ML estimates for possibly hypothetical materials (not calculations).

When In on Cd's site in MgCd4S5 (R3m) is calculated with ML-DFT-HSE06 (remark: further charges may be stable), the (0/+) donor level above the valence band is 2.39 eV.
When Ag<sub>3</sub>SbTe<sub>4</sub>(001) surface (Pmn2<sub>1</sub>) is calculated with ML-DFT-r2SCAN, the work function Φ is 5.15 eV.
When NpCa<sub>2</sub>Na<sub>3</sub>S<sub>6</sub> (C2/m) is calculated with ML-DFT-r2SCAN, the electron effective mass is 6.4 m₀.
When amorphous Al48Ni47Mo5 is calculated with ML-DFT-r2SCAN (remark: a learned potential made the glass), the E<sub>form</sub> is -0.38 eV atom⁻¹.
We ran ML-r2SCAN+rVV10 with HSE06 band edges on C2/m SrBi2O4(100) on P4/nmm WO3(001) and found that its band offset VBM(SrBi<sub>2</sub>O<sub>4</sub>) − VBM(WO<sub>3</sub>) is 1.58 eV.
We ran ML-DFT-r2SCAN on a neutral osmium-site vacancy (V<sub>Os</sub>) in hexagonal Laves phase Os<sub>2</sub>Ho (Os-rich) and found that its ΔE<sub>f</sub> is 1.91 eV.
We ran ML-r2SCAN with HSE06 band edges on a germanium self-interstitial (Ge<sub>i</sub>) in SnGe<sub>6</sub>Se<sub>8</sub> (R-3) (remark: further charges may be stable) and found that its (0/+) donor level above the valence band is 0.67 eV.
We ran ML-r2SCAN+rVV10 with HSE06 band edges on Al(100) on CdSnAs<sub>2</sub>(110) (remark: this method failed a lab check) and found that its φ<sub>Bn</sub> is -0.41 eV.